formula & symmetry & theory & direct-transition absorption onset at α = 1 × 10⁴ cm⁻¹ [eV] \\
\hline
Sr$_2$Dy$_6$Cu$_3$TiO$_{16}$ & Cmmm & ML-r²SCAN shifted to the HSE06 gap & 3.7 \\